Estimates, from a fitted model

ML-estimated Debye characteristic temperature [kelvins]
Zr₆CrSn₂ 264
NaBi₂ 123
TiTa₂Mo 293
LiZn₂InS₄ 313
ZrIrP 377
TaNi2Ge 231
Ge₂Mo₅P 444
TaI₅ 99.3
AgCuNbO4 (space group Pnma) 324
Sb13Ru4 269
HS2 211
CrNi3S2O4 405
CaCo₃.₀₆Ag₁.₉₄ 288
Tb₆Al₄₃As₄ 394
Ti₀.₇₂₃₈Pd₀.₀₃₀₂Mn₀.₂₇₄Al₀.₉₇₂ 515
Mn5Si0.67P0.33B2 588
Sr2CuTe0.07W0.93O6 (space group I4/m) 361
HfVP 436
Sr₀.₃₂Ca₀.₆₈PPd₃ 233
Dy₃Ga₄Cu₄ 313
LiGa4Ru 335
SrPdSb₂ 230
SrAl₀.₇₂Ga₀.₂₈Ge 278
Mn2MgC 484